According to ML-r²SCAN, a Rh₂Si contact on CdS (0001) has an interface energy of 1.18 J/m².
According to ML-r²SCAN, a PdSb contact on ZnTe (001) has an interface energy of 0.76 J/m².
According to ML-r²SCAN, a LaTe contact on AlSb (110) has an interface energy of 0.14 J/m².
According to ML-r²SCAN, a ZrRu₂ contact on InP (100) has an interface energy of -0.15 J/m².